# Estimates from a network trained on simulations (not first-principles results)

amorphous Co64B25Zr11
functional: ML-r2SCAN meta-GGA
remark: a learned potential made the glass
formation energy per atom (E<sub>form</sub>): -0.11 eV atom⁻¹

As<sub>0.24</sub>Te<sub>0.65</sub>S<sub>0.11</sub> glass
functional: ML-r2SCAN+rVV10
remark: a learned potential made the glass
formation energy per atom (E<sub>form</sub>): 0.10 eV atom⁻¹

glassy Ti<sub>0.89</sub>P<sub>0.11</sub>
functional: ML-r2SCAN meta-GGA
remark: a learned potential made the glass
formation energy per atom (E<sub>form</sub>): -0.22 eV atom⁻¹

Si<sub>0.95</sub>O<sub>0.05</sub> glass (ρ = 2.284 g/cm³)
functional: ML-r2SCAN+rVV10
remark: a learned potential made the glass
formation energy per atom (E<sub>form</sub>): 0.06 eV atom⁻¹

SiNbO<sub>x</sub>N<sub>y</sub> glass (Si:Nb = 62:38, O:N = 24:76)
functional: ML-r2SCAN+rVV10
remark: a learned potential made the glass
formation energy per atom (E<sub>form</sub>): -1.48 eV atom⁻¹

glassy Fe<sub>0.67</sub>Ta<sub>0.18</sub>Ge<sub>0.15</sub>
functional: ML-r2SCAN meta-GGA
remark: a learned potential made the glass
formation energy per atom (E<sub>form</sub>): 0.06 eV atom⁻¹

glassy Co<sub>0.6</sub>Ta<sub>0.31</sub>Fe<sub>0.09</sub>
functional: ML-r2SCAN meta-GGA
remark: a learned potential made the glass
formation energy per atom (E<sub>form</sub>): 0.05 eV atom⁻¹

Sn<sub>0.48</sub>Si<sub>0.32</sub>In<sub>0.2</sub>O<sub>1.9</sub> glass
functional: ML-r2SCAN+rVV10
remark: a learned potential made the glass
formation energy per atom (E<sub>form</sub>): -2.11 eV atom⁻¹

Si<sub>0.38</sub>Te<sub>0.07</sub>Se<sub>0.55</sub> glass
functional: ML-r2SCAN+rVV10
remark: a learned potential made the glass
formation energy per atom (E<sub>form</sub>): -0.31 eV atom⁻¹

amorphous Ga33In24Ge10Si33
functional: ML-r2SCAN+rVV10
remark: a learned potential made the glass
formation energy per atom (E<sub>form</sub>): 0.10 eV atom⁻¹

amorphous Ge43W34Te23 oxide
functional: ML-r2SCAN+rVV10
remark: a learned potential made the glass
formation energy per atom (E<sub>form</sub>): -1.79 eV atom⁻¹

Li<sub>0.69</sub>In<sub>0.14</sub>Sn<sub>0.12</sub>Ga<sub>0.05</sub>O<sub>0.87</sub> glass
functional: ML-r2SCAN+rVV10
remark: a learned potential made the glass
formation energy per atom (E<sub>form</sub>): -2.06 eV atom⁻¹

amorphous Fe80Sc20 oxide
functional: ML-r2SCAN+rVV10
remark: a learned potential made the glass
formation energy per atom (E<sub>form</sub>): -2.44 eV atom⁻¹

glassy Fe<sub>0.48</sub>Ta<sub>0.46</sub>Co<sub>0.06</sub>
functional: ML-r2SCAN meta-GGA
remark: a learned potential made the glass
formation energy per atom (E<sub>form</sub>): 0.14 eV atom⁻¹

Zr<sub>0.74</sub>Si<sub>0.17</sub>Al<sub>0.09</sub>O<sub>1.955</sub> glass
functional: ML-r2SCAN+rVV10
remark: a learned potential made the glass
formation energy per atom (E<sub>form</sub>): -3.49 eV atom⁻¹

Zr<sub>0.59</sub>Si<sub>0.23</sub>Ta<sub>0.11</sub>Y<sub>0.07</sub>O<sub>2.02</sub> glass
functional: ML-r2SCAN+rVV10
remark: a learned potential made the glass
formation energy per atom (E<sub>form</sub>): -3.43 eV atom⁻¹

Ge<sub>0.03</sub>Si<sub>0.66</sub>N<sub>0.31</sub> glass (ρ = 2.691 g/cm³)
functional: ML-r2SCAN+rVV10
remark: a learned potential made the glass
formation energy per atom (E<sub>form</sub>): -0.38 eV atom⁻¹

Al<sub>0.35</sub>Zn<sub>0.27</sub>Ge<sub>0.21</sub>Ga<sub>0.17</sub>O<sub>1.47</sub> glass
functional: ML-r2SCAN+rVV10
remark: a learned potential made the glass
formation energy per atom (E<sub>form</sub>): -2.26 eV atom⁻¹

SiTaO<sub>x</sub>N<sub>y</sub> glass (Si:Ta = 60:40, O:N = 50:50)
functional: ML-r2SCAN+rVV10
remark: a learned potential made the glass
formation energy per atom (E<sub>form</sub>): -1.97 eV atom⁻¹

Sn<sub>0.79</sub>In<sub>0.1</sub>Ge<sub>0.11</sub>O<sub>1.95</sub> glass
functional: ML-r2SCAN+rVV10
remark: a learned potential made the glass
formation energy per atom (E<sub>form</sub>): -1.73 eV atom⁻¹

amorphous Co79B14Zr7
functional: ML-r2SCAN meta-GGA
remark: a learned potential made the glass
formation energy per atom (E<sub>form</sub>): 0.00 eV atom⁻¹

Sn<sub>0.49</sub>Zn<sub>0.39</sub>Al<sub>0.12</sub>O<sub>1.55</sub> glass
functional: ML-r2SCAN+rVV10
remark: a learned potential made the glass
formation energy per atom (E<sub>form</sub>): -1.87 eV atom⁻¹

HfYSiO<sub>x</sub>N<sub>y</sub> glass (Hf:Y:Si = 62:29:9, O:N = 50:50)
functional: ML-r2SCAN+rVV10
remark: a learned potential made the glass
formation energy per atom (E<sub>form</sub>): -2.68 eV atom⁻¹

Si<sub>0.47</sub>Zr<sub>0.29</sub>La<sub>0.16</sub>P<sub>0.08</sub>O<sub>1.96</sub> glass
functional: ML-r2SCAN+rVV10
remark: a learned potential made the glass
formation energy per atom (E<sub>form</sub>): -3.26 eV atom⁻¹

Al<sub>0.41</sub>Si<sub>0.28</sub>B<sub>0.17</sub>Zr<sub>0.14</sub>O<sub>1.71</sub> glass
functional: ML-r2SCAN+rVV10
remark: a learned potential made the glass
formation energy per atom (E<sub>form</sub>): -3.07 eV atom⁻¹

amorphous Zr42Hf39Ga19 oxynitride with 33% N
functional: ML-r2SCAN+rVV10
remark: a learned potential made the glass
formation energy per atom (E<sub>form</sub>): -2.75 eV atom⁻¹

amorphous Ta22W30B35Mo13
functional: ML-r2SCAN meta-GGA
remark: a learned potential made the glass
formation energy per atom (E<sub>form</sub>): -0.08 eV atom⁻¹

Hf<sub>0.59</sub>Al<sub>0.24</sub>Zr<sub>0.17</sub>O<sub>1.88</sub> glass
functional: ML-r2SCAN+rVV10
remark: a learned potential made the glass
formation energy per atom (E<sub>form</sub>): -3.61 eV atom⁻¹

Co<sub>0.18</sub>B<sub>0.23</sub>P<sub>0.59</sub> glass
functional: ML-r2SCAN meta-GGA
remark: a learned potential made the glass
formation energy per atom (E<sub>form</sub>): -0.12 eV atom⁻¹

Si<sub>0.04</sub>C<sub>0.35</sub>O<sub>0.04</sub>H<sub>0.57</sub> glass (ρ = 1.908 g/cm³)
functional: ML-r2SCAN+rVV10
remark: a learned potential made the glass
formation energy per atom (E<sub>form</sub>): -0.22 eV atom⁻¹

amorphous Ca86Ge5Nb5Si4 oxide
functional: ML-r2SCAN+rVV10
remark: a learned potential made the glass
formation energy per atom (E<sub>form</sub>): -3.02 eV atom⁻¹

Si–N glass (54 at.% Si and 46 at.% N, ρ = 2.512 g/cm³)
functional: ML-r2SCAN+rVV10
remark: a learned potential made the glass
formation energy per atom (E<sub>form</sub>): -0.73 eV atom⁻¹